# Values estimated by a neural network for known or invented materials (not simulated directly)

| Formula | Symmetry | Case | Method | Remark | Result |
|---|---|---|---|---|---|
| TlScCr<sub>2</sub>O<sub>8</sub> | P-3m1 | - | ML-r2SCAN+U and HSE06 | - | static permittivity 13 |
| In0.5Al0.3125Ga0.1875Sb/In0.6875Al0.125Ga0.1875Sb on GaSb(001) | - | - | ML-HSE06 + spin-orbit coupling | this method failed a lab check | electron barrier from the first layer into the second -0.2 eV |
| film of crystalline RuW on a-SiO<sub>2</sub> | - | - | ML-r2SCAN meta-GGA | a learned potential made the glass; this method failed a lab check | effective work function 4.4 eV |
| Th2AgI3 | C2/m | (40-1) surface | ML-r2SCAN meta-GGA | - | surface energy 0.1 J/m2 |
| PdTeO | C2/m | - | ML-r2SCAN meta-GGA | - | shear modulus 18 GPa |
| EuSn2Cl6 | P-1 | (011) surface, from the bulk band edges | ML-HSE06 hybrid DFT | - | ionization energy 5.5 eV |
| Si<sub>0.375</sub>Ge<sub>0.625</sub>/Si<sub>0.0625</sub>Ge<sub>0.9375</sub> interface, pseudomorphic on InP(001) | - | - | ML-HSE06 + spin-orbit coupling | this method failed a lab check | electron barrier from the first layer into the second 0.1 eV |
| Li2ScYS4 | P2/m | - | ML-r2SCAN+rVV10 | - | bulk modulus 58 GPa |
| YCu<sub>2</sub>Al<sub>2</sub> | I4/mmm | - | ML-r2SCAN meta-GGA | - | phonon-limited resistivity at 300 K 11 μΩ cm |
| PrZn7O12 | Im-3 | (310) surface | an ML model of the study of adsorption in HSE06+D4 (starting from r2SCAN's structures) | - | adsorption energy of S by HSE06+D4 -0.5 eV |
| Ag<sub>2</sub>ScAlZr<sub>2</sub>Se<sub>8</sub> (131) | P222<sub>1</sub> | - | ML-r2SCAN meta-GGA | - | ionization energy 5.8 eV |
| ZnCN<sub>2</sub> | I-42d | Sb<sub>Zn</sub> center | ML-HSE06 hybrid DFT | further charges may be stable | transition level above valence band (0/-1) 3.0 eV |
| C<sub>13</sub>H<sub>14</sub>N<sub>2</sub>O | P-1 | - | ML-r2SCAN+rVV10 | - | mean electron mass 6 m_e |
| amorphous AlCaHfON (31.9 at.% Al, 6.2 at.% Ca, 3.3 at.% Hf, 54.5 at.% O and 4.1 at.% N) | - | - | ML-r2SCAN meta-GGA | a learned potential made the glass | static dielectric constant 10 |
| I4mm BaSrTi2O6(110) [perovskite (100)] on P-3m1 Ge2Sb2Te5(0001) | - | - | ML-r2SCAN+rVV10 with HSE06 band edges | - | valence offset (film less substrate) -2.0 eV |
| PdBi<sub>2</sub>–1L-PdS<sub>2</sub> interface | - | - | ML-r2SCAN+rVV10 | - | unrelaxed work of separation 0.4 J/m² |